Estimated by a model fitted to DFT

Crystal  Space group  Case  Method  E$_{bind}$ (positive = bound) for Al$_{\mathrm{Si}}^{-}$ + Ti$_{\mathrm{C}}^{0}$ ⇌ (Al$_{\mathrm{Si}}$-Ti$_{\mathrm{C}}$)$^{-}$ [eV]
4H-SiC  P63mc  Al on Si's site next to Ti on C's site  ML-HSE06 hybrid DFT  -0.1